At the ML-r²SCAN level, amorphous Hf0.42La0.24Zr0.23Al0.11O1.825 (remark: a learned potential made the glass) shows a static k value of 20.7.
At the ML-r²SCAN level, amorphous As0.46Sb0.28S0.26 (remark: a learned potential made the glass) shows a static k value of 22.0.
According to ML-r²SCAN, amorphous Zn0.45W0.23Ga0.2In0.12O1.62 (remark: a learned potential made the glass) has a static k value of 12.8.
At the ML-r²SCAN level, amorphous B86Te14 oxide (remark: a learned potential made the glass) shows a static k value of 5.21.
At the ML-r²SCAN level, amorphous Si0.41Ca0.31Ta0.28O1.83 (remark: a learned potential made the glass) shows a static k value of 10.0.
According to ML-r²SCAN, amorphous As43Nb34In23 oxide (remark: a learned potential made the glass) has a static k value of 13.6.
At the ML-r²SCAN level, amorphous YSrOxNy (Y:Sr = 86:14, O:N = 52:48) (remark: a learned potential made the glass) shows a static k value of 19.9.
According to ML-r²SCAN, amorphous Ga0.93Nb0.07O1.57 (remark: a learned potential made the glass) has a static k value of 11.9.
At the ML-r²SCAN level, amorphous Zn59B32P9 oxide (remark: a learned potential made the glass) shows a static k value of 8.8.
According to ML-r²SCAN, amorphous TaBiSiYOxNy (Ta:Bi:Si:Y = 63:18:13:6, O:N = 91:9) (remark: a learned potential made the glass) has a static k value of 18.9.
According to ML-r²SCAN, amorphous Ta57Pb32Al11 oxide (remark: a learned potential made the glass) has a static k value of 18.5.
According to ML-r²SCAN, amorphous Ta0.88Ca0.12O2.32 (remark: a learned potential made the glass) has a static k value of 18.4.
At the ML-r²SCAN level, amorphous Y0.4Si0.29Zr0.22Mg0.09O1.71 (remark: a learned potential made the glass) shows a static k value of 14.4.
At the ML-r²SCAN level, amorphous SiAlBOxNy (Si:Al:B = 58:39:3, O:N = 92:8) (remark: a learned potential made the glass) shows a static k value of 5.54.
At the ML-r²SCAN level, amorphous SiTaYOxNy (Si:Ta:Y = 64:24:12, O:N = 72:28) (remark: a learned potential made the glass) shows a static k value of 9.7.
According to ML-r²SCAN, amorphous Ta81Si11Al5Zr3 oxide (remark: a learned potential made the glass) has a static k value of 15.4.